Formula & Space group & Theory & Reflectivity at the dip wavelength [%] \\
\hline
rhombohedral Mg$_{4}$Pd$_{2}$Pt & R-3m & ML-r²SCAN & 55 \\
orthorhombic Sr$_{14}$Ca$_{7}$Sb$_{4}$As$_{2}$Se$_{3}$S$_{6}$ & Cmmm & ML-r²SCAN & 19 \\
cubic ZrTi$_{2}$Zn$_{3}$Pd$_{3}$Au$_{3}$ & F-43m & ML-r²SCAN & 42 \\
hexagonal W$_{2}$C & P6$_{3}$/mmc & ML-r²SCAN & 46 \\
orthorhombic Sr$_{4}$Y$_{3}$AlZn$_{3}$GaSi$_{12}$ & Fmmm & ML-r²SCAN & 44 \\
tetragonal BaCuZnGa$_{2}$ & I-4m2 & ML-r²SCAN & 47 \\
BaCoIn & P2/m & ML-r²SCAN & 43 \\
tetragonal Ca$_{2}$Ag & P4/mmm & ML-r²SCAN & 57 \\
Sr2MgPtBi4 & I-4m2 & ML-r2SCAN+rVV10 & 31 \\
cubic Ag$_{2}$FeIn & Fm-3m & ML-r²SCAN & 52 \\
Yb2In3Ir2Pt9 & Pmmm & ML-r²SCAN & 56 \\
rhombohedral Au$_{2}$BiAs & R-3m & ML-r²SCAN & 72 \\